C10H17N3O4 [#4] / ML-r²SCAN+rVV10 / formation energy: -0.34 eV/atom
W [#194], dilute Se solute / ML-r²SCAN / heat of solution from its element: 3.11 eV
Cd2GeBO5 [#5] / ML-HSE06 with spin-orbit coupling where it matters, over all directions / electron effective mass: 0.55 m_e
InAs/In0.1875Ga0.8125As0.375Sb0.625 heterojunction (substrate: In0.125Al0.875Sb(001)) / ML-HSE06 + SOC (remark: this method failed a lab check) / electron barrier from the first layer into the second: 0.40 eV
CdSiP2 [#18], S_P center, at the chemical potential limit most favorable to the defect / ML-r²SCAN with HSE06 band edges (remark: further charges may be stable) / formation energy with Fermi level in mid gap: 0.80 eV
La4Ti3O12 (lanthanum titanium oxide) [#159], La and Ti on each other's sites, charge: 0 / ML-r²SCAN+U / energy to exchange two nearby atoms: 2.74 eV
amorphous Sr0.5Ta0.5O1.5N0.17 on 4H-SiC / ML-r²SCAN with hybrid band edges (remark: a learned potential made the glass; this method failed a lab check) / electron barrier: 0.14 eV
a-Se-As-Ga (47 at.% As and 5 at.% Ga, balance Se) / ML-r²SCAN with HSE06's shift (remark: a learned potential made the glass; this method failed a lab check) / predicted Tauc gap: 1.35 eV
Ge2Sb2Te5(0001) (P-3m1) on top of CO2(101) (P4_2/mnm), lattice match 2 / ML-r²SCAN+rVV10 (remark: this method failed a lab check) / work of separation: 0.17 J/m²
YTi6CoIr3Rh2Pb2 [#107] / ML-r²SCAN / predicted band gap: 0.00 eV
TiAl8Ga3Co3Ir [I4/mmm], (001) surface / ML-r²SCAN / work function: 4.27 eV
CaAl2Te4 [Cccm] / ML-r²SCAN+rVV10 / predicted band gap: 1.76 eV
MgHgTeS [#156] / ML-r²SCAN+rVV10 / formation energy: -0.73 eV/atom
film of LaGa2 on CdTe(110) / ML-r²SCAN / interface energy: -0.16 J/m²
InAlAs (In fraction 0.625)/GeSn (Sn fraction 0.125) heterojunction (substrate: InAs(001)) / ML-HSE06 + SOC (remark: this method failed a lab check) / hole barrier from the first layer into the second: -0.82 eV
H4B2O4 [#14] / ML-r²SCAN / electronic permittivity: 2.49
film of Ag3In on AlN(0001) / ML-r²SCAN with HSE06 band edges (remark: this method failed a lab check) / electron barrier: 2.10 eV
a-SiLaTeON (34.7 at.% Si, 3.1 at.% La, 1.2 at.% Te, 30.5 at.% O and 30.5 at.% N) / ML-r²SCAN (remark: a learned potential made the glass) / static dielectric constant: 8.1
SiC [#186], Al_Si center, at the chemical potential limit most favorable to the defect / ML-r²SCAN with HSE06 band edges (remark: further charges may be stable) / formation energy with Fermi level in mid gap: 0.66 eV
SrPd4Si12 [Im-3] / ML-HSE / predicted band gap: 0.00 eV
Cu(001)/MgGa2O4(001) (spinel structure) / ML-r²SCAN+rVV10 with HSE06 band edges / electron barrier: 1.44 eV
Al(111)/GeO2(101) (rutile structure) / ML-r²SCAN+rVV10 (remark: this method failed a lab check) / work of separation: 2.22 J/m²
InGaP (In fraction 0.5625)/InAlAs (In fraction 0.0625) heterojunction (substrate: AlSb(001)) / ML-HSE06 + SOC (remark: this method failed a lab check) / electron barrier from the first layer into the second: 0.36 eV
Ba2MgBiSb (barium magnesium bismuth antimonide) [#36], Co_Mg center / ML-r²SCAN+rVV10 with HSE06 band edges (remark: further charges may be stable) / transition level above valence band (0/-1): 0.72 eV
Cu16GePb7Se16S8 [#6] / ML-r²SCANh / formation energy: -0.37 eV/atom
amorphous Mg33La32Si25Ti10 oxynitride with 40% N / ML-r²SCAN (remark: a learned potential made the glass) / formation energy: -2.40 eV/atom
Cs3CdCu2Br6Cl5 [#143] / ML-HSE / predicted band gap: 1.13 eV
PbZr9O20 (lead zirconium oxide) [#82] / ML-r²SCAN / predicted band gap: 2.81 eV
In0.0625Al0.75Ga0.1875Sb/GaAsSb (Sb fraction 0.6875) heterojunction (substrate: InP(001)) / ML-HSE06 + SOC (remark: this method failed a lab check) / electron barrier from the first layer into the second: -0.26 eV
film of Sc5Si3 on Si(001), with interfacial Er / ML-r²SCAN with HSE06 band edges (remark: this method failed a lab check; 4f levels left out) / electron barrier: 0.13 eV
amorphous Co70Si17Ta13 / ML-r²SCAN (remark: a learned potential made the glass) / density: 9.84 g/cm³
SnMo2O8 (tin molybdenum oxide) [#163] / ML-r²SCAN+U / bulk modulus: 27.4 GPa